Machine-learning estimates, not calculations

According to estimated r²SCAN+rVV10, a film of LaRu$_{2}$(100) [Fd$\bar{3}$m] on Ir$_{2}$Si(001) [Pnma] has an interface separation energy of 3.76 J m⁻². According to estimated r²SCAN+rVV10, the interface between RuAl(110) and CuAl2-structured W$_{2}$B(101) (remark: this method has passed no lab check, and failed one on pairs that react) has a work of interfacial separation per unit area of 4.78 J m⁻². According to estimated r²SCAN+rVV10, Im-3m Li(110) on Fddd TiGe2(010) has an interface separation energy of 1.64 J m⁻². According to estimated r²SCAN+rVV10, a film of YGa$_{2}$(10$\bar{1}$1) [P6/mmm] on AuSn(10$\bar{1}$0) [P6$_{3}$/mmc] has an interface separation energy of 1.71 J m⁻². At the estimated r²SCAN+rVV10 level, a film of CuS(0001) [P6$_{3}$/mmc] on BN(0001) [P6$_{3}$/mmc] (remark: this method failed a lab check: work of separation) shows an interface separation energy of 0.4 J m⁻². According to estimated r²SCAN+rVV10, F-43m GaSb(110) on I4/mcm Ba3SiO5(112) has an interface separation energy of 0.37 J m⁻². According to estimated r²SCAN+rVV10, a film of RbNdSe$_{2}$(0001) [R$\bar{3}$m] on WS$_{2}$(0001) [P6$_{3}$/mmc] has an interface separation energy of 0.29 J m⁻². At the estimated r²SCAN+rVV10 level, a film of Hf(10$\bar{1}$1) [P6$_{3}$/mmc] on Ti$_{2}$N(210) [P4$_{2}$/mnm] shows an interface separation energy of 3.98 J m⁻².